Approximate values from a learned model for possibly hypothetical materials (not calculations):

Calculations on glassy Ge42S35Se16Si7 with ML-r2SCAN with HSE06's shift (remark: a learned potential made the glass; this method failed a lab check) yield a predicted Tauc-plot optical bandgap of 1.04 eV. With ML-r2SCAN with HSE06's shift, we obtain for amorphous Al47La29Hf24 oxynitride with 26% N (remark: a learned potential made the glass; this method failed a lab check) a predicted Tauc-plot optical bandgap of 4.08 eV. With ML-r2SCAN with HSE06's shift, we obtain for glassy Ti0.76B0.24OxNy (N/(N+O) = 0.38) (remark: a learned potential made the glass; this method failed a lab check) a predicted Tauc-plot optical bandgap of 3.11 eV. Calculations on glassy Al2O3/CaO-doped SiO2 (14.3 mol% Al2O3 and 8 mol% CaO) with ML-r2SCAN with HSE06's shift (remark: a learned potential made the glass; this method failed a lab check) yield a predicted Tauc-plot optical bandgap of 6.84 eV. Calculations on glassy Al0.56B0.44O1.5 with ML-r2SCAN with HSE06's shift (remark: a learned potential made the glass; this method failed a lab check) yield a predicted Tauc-plot optical bandgap of 6.55 eV. With ML-r2SCAN with HSE06's shift, we obtain for glassy Al2O3-Ta2O5-BaO (25.5 mol% Ta2O5 and 18.2 mol% BaO, balance Al2O3) (remark: a learned potential made the glass; this method failed a lab check) a predicted Tauc-plot optical bandgap of 5.10 eV. Calculations on glassy S46Se27Ge16As11 with ML-r2SCAN with HSE06's shift (remark: a learned potential made the glass; this method failed a lab check) yield a predicted Tauc-plot optical bandgap of 2.11 eV. Calculations on glassy Al2O3-SiO2-CaO (33.6 mol% SiO2 and 20.4 mol% CaO, balance Al2O3) with ML-r2SCAN with HSE06's shift (remark: a learned potential made the glass; this method failed a lab check) yield a predicted Tauc-plot optical bandgap of 5.97 eV. Calculations on glassy LaOxNy (N/(N+O) = 0.14) with ML-r2SCAN with HSE06's shift (remark: a learned potential made the glass; this method failed a lab check) yield a predicted Tauc-plot optical bandgap of 3.12 eV. With ML-r2SCAN with HSE06's shift, we obtain for amorphous Si40Y31Zr29 oxide (remark: a learned potential made the glass; this method failed a lab check) a predicted Tauc-plot optical bandgap of 5.64 eV. With ML-r2SCAN with HSE06's shift, we obtain for glassy Te59Se41 (remark: a learned potential made the glass; this method failed a lab check) a predicted Tauc-plot optical bandgap of 0.62 eV. Calculations on amorphous Mo94Ga6 oxide with ML-r2SCAN with HSE06's shift (remark: a learned potential made the glass; this method failed a lab check) yield a predicted Tauc-plot optical bandgap of 3.92 eV. With ML-r2SCAN with HSE06's shift, we obtain for amorphous Ga21Ge4Se75 (remark: a learned potential made the glass; this method failed a lab check) a predicted Tauc-plot optical bandgap of 1.39 eV. Calculations on glassy Sb53S41Te6 with ML-r2SCAN with HSE06's shift (remark: a learned potential made the glass; this method failed a lab check) yield a predicted Tauc-plot optical bandgap of 0.76 eV. With ML-r2SCAN with HSE06's shift, we obtain for amorphous Si63Ir37 oxide (remark: a learned potential made the glass; this method failed a lab check) a predicted Tauc-plot optical bandgap of 4.33 eV. With ML-r2SCAN with HSE06's shift, we obtain for glassy Ta2O5/In2O3-doped SiO2 (10.4 mol% Ta2O5 and 5.2 mol% In2O3) (remark: a learned potential made the glass; this method failed a lab check) a predicted Tauc-plot optical bandgap of 5.31 eV.